Neural-network predictions for materials that may not exist.

We ran ML-r2SCAN meta-GGA on the (10-10) surface of Ti6B2N (P-3m1) and found that its surface formation energy is 2.34 J/m^2.

When monoclinic Sc6BiSb3As2 (C2/m) is calculated with ML-r2SCAN meta-GGA, the estimated electronic band gap is 0.00 eV.

We ran ML-DFT (PBEsol) on trigonal Hf6Ta3Sn4C6 (P-3m1) and found that its electron-phonon resistivity at 300 K is 19.2 micro-ohm cm.

We ran ML-r2SCAN+rVV10 on a (101)-oriented surface of monoclinic Cs3ScS3 (C2/m) and found that its valence band maximum below the vacuum level is 3.65 eV.

We ran ML-r2SCAN+rVV10 on a RhTe2 contact to 1L-HfSe2 and found that its Wad (unrelaxed) is 0.28 J/m^2.

When the InxAl1−xAs (x = 0.8125)/InAs1−xPx (x = 0.3125) interface, (001) orientation, at the in-plane lattice constant of InP is calculated with ML-HSE06+SOC (remark: this method failed a lab check), the valence band lineup (In0.8125Al0.1875As measured from InAs0.6875P0.3125) is 0.01 eV.

We ran ML-r2SCAN meta-GGA on the Ge–Si antisite pair in tetragonal SiGe3BSbO11 (I-42m) (charge: 0) and found that its formation energy of a close antisite pair is 0.24 eV.

When CuAu(101) on LaAlO3(10−10) (rhombohedral perovskite structure) is calculated with ML-r2SCAN+rVV10 with HSE06 band edges, the n-type Schottky barrier height is 2.18 eV.

We ran ML-r2SCAN+rVV10 on triclinic SbMoPbO7 (P-1) and found that its bulk modulus B0 is 65 GPa.

We ran an ML model of the bands' velocities (r2SCAN, with PBEsol's spin-orbit correction) on tetragonal Sc3TiMn4 (I4/mmm) and found that its unscreened plasma frequency ωp from the r²SCAN functional is 3.90 eV.

We ran ML-HSE06 hybrid DFT on a Va_Te center in monoclinic Mg4Al2Te7 (C2) (remark: further charges may be stable) and found that its acceptor ionization energy (-/0) is 2.39 eV.

When the (111) surface of MnFe5B3 (P4/mbm) is calculated with ML-DFT-LDA, the work function is 4.78 eV.